Estimated by a model fitted to DFT

1. polar orthorhombic HfO2, F atom at an interstitial site beside Sc substituting for Hf: ML-predicted HSE06 binding energy (attraction positive) for Sc_Hf(-1) + F_i(0) → Sc_Hf–F_i(-1) 0.24 eV